Crystal & Symmetry & Functional & Work function Φ [eV] \\
\hline
monoclinic SrAgZn3(10-2) slab & P21/c & ML-r2SCAN meta-GGA & 3.25 \\